According to ML-r2SCAN, the (01-11) surface plane of YSn4Te2 (yttrium tin telluride) (P-3m1, No. 164) has a vacuum work function of 4.6 eV. At the ML-r2SCAN level, the (111) surface plane of Cr3GaN (chromium gallium nitride) (P-4m2, No. 115) shows a vacuum work function of 4.6 eV.